Within ML-r2SCAN with HSE06 band edges, Nb on W's site in KGaW2O8 (space group P2/c) (remark: further charges may be stable) is found to have a transition level above valence band (0/-1) of 1.28 eV. the interface between crystalline Hf₃Nb and a-Al₂O₃, with 7 interfacial O atoms per nm² was studied in ML-DFT-r2SCAN (remark: a learned potential made the glass; this method failed a lab check), where its effective work function equals 3.46 eV. Within ML-DFT-HSE06, Li in an interstitial position in Ge (space group No. 194) (remark: further charges may be stable) is found to have a transition level above valence band (+1/0) of 0.50 eV. Within ML-r2SCAN+rVV10, non-crystalline SiBaTiOx (Si:Ba:Ti = 63:27:10) (remark: a learned potential made the glass) is found to have a density of 3.46 g/cm³. Within ML-r2SCAN+rVV10, the (101) surface of Ba₃TiO₅ (barium titanium oxide) (space group No. 130) is found to have an ionization energy of 4.22 eV. The (111) surface of Fe2OCl2 (space group Fddd) was studied in an ML model of the study of adsorption in HSE06 (starting from r2SCAN's structures), where its adsorption energy of OH by HSE06 equals 0.34 eV. The (110) surface of V-Tc-Ru compound V₂TcRu (space group No. 123) was studied in ML-DFT-r2SCAN, where its surface energy equals 2.90 J/m2. Ba₃PrIn₉Bi₇O₂₉ (space group No. 148) was studied in ML-DFT-r2SCAN, where its shear modulus equals 51 GPa. N incorporated on the As sublattice in ZnGeAsP (space group No. 9) was studied in ML-DD-RSH-CAM (remark: further charges may be stable), where its transition level above valence band (0/-1) equals 1.36 eV. trigonal Ta₂C(011̄1)/α-ZnAl₂S₄(110) was studied in ML-r2SCAN+rVV10 (remark: this method failed a lab check), where its work of separation equals 1.51 J/m². Within ML-r2SCAN+rVV10, the (010) surface of CaGe2 (space group Fddd) is found to have a work function of 3.77 eV. Within ML-HSE06+SOC, the GaAsSb (Sb fraction 0.125)/InAlAs (In fraction 0.8125) heterojunction on a (001) In₀.₁₈₇₅Ga₀.₈₁₂₅As substrate (remark: this method failed a lab check) is found to have an electron barrier from the first layer into the second of -0.22 eV.